Estimates from a network trained on simulations.

[ML-HSE06] spinel GeMg2O4, Ni_{Ge} (remark: further charges may be stable): charge-state transition level (0/-1) referenced to the VBM = 1.75 eV
[ML-HSE06] LiTl2NbS4 [Fddd], Nb vacancy (remark: further charges may be stable): charge-state transition level (0/-1) referenced to the VBM = 1.28 eV
[ML-r2SCAN+rVV10 with HSE06 band edges] Ca5MgTe6 [C2/m], Ni_{Mg} (remark: further charges may be stable): charge-state transition level (0/-1) referenced to the VBM = 1.34 eV
[ML-HSE06] Eu2GeS4 [P21/m], N_{S} (remark: further charges may be stable): charge-state transition level (0/-1) referenced to the VBM = 0.83 eV
[ML-r2SCAN+rVV10 with HSE06 band edges] Rb2AgAsS4 [P-1], Rb vacancy (remark: further charges may be stable): charge-state transition level (0/-1) referenced to the VBM = 0.68 eV
[ML-r2SCAN with HSE06 band edges] Al2O5Ta [P3], Ta_{Al} (remark: further charges may be stable): charge-state transition level (0/-1) referenced to the VBM = 1.63 eV
[ML-r2SCAN+rVV10 with HSE06 band edges] Cd2LuNaTe4 [P-3m1], Gd_{Na} (remark: further charges may be stable; 4f levels left out): charge-state transition level (0/-1) referenced to the VBM = 2.02 eV
[ML-HSE06] O4VY [Cmcm], Va_{V} (remark: further charges may be stable): charge-state transition level (0/-1) referenced to the VBM = 2.80 eV
[ML-HSE06] C6H6NNaO3S [P21/c], H vacancy (remark: further charges may be stable): charge-state transition level (0/-1) referenced to the VBM = 2.49 eV
[ML-HSE06] CdCl8Na6 [Fm-3m], O_{Cl} (remark: further charges may be stable): charge-state transition level (0/-1) referenced to the VBM = 2.69 eV
[ML-HSE06] CdSeTeZn [R3m], Vac_{Zn} (remark: further charges may be stable): charge-state transition level (0/-1) referenced to the VBM = 0.25 eV
[ML-r2SCAN with HSE06 band edges] AgAsO4Sr [Cmcm], Pd_{As} (remark: further charges may be stable): charge-state transition level (0/-1) referenced to the VBM = 1.84 eV
[ML-DD-RSH-CAM] HgO3Ta [P-4n2], Ta_{i} (remark: further charges may be stable): charge-state transition level (0/-1) referenced to the VBM = 3.65 eV
[ML-r2SCAN with HSE06 band edges] HfK2Se6Y2 [C2/m], Vac_{Se} (remark: further charges may be stable): charge-state transition level (0/-1) referenced to the VBM = 2.52 eV
[ML-DD-RSH-CAM] As9Bi7O23 [P1], Si_{Bi} (remark: further charges may be stable): charge-state transition level (0/-1) referenced to the VBM = 2.88 eV
[ML-r2SCAN+rVV10 with HSE06 band edges] AgMg2InSe4 [I-42m], Zn on In's site (remark: further charges may be stable): charge-state transition level (0/-1) referenced to the VBM = 0.49 eV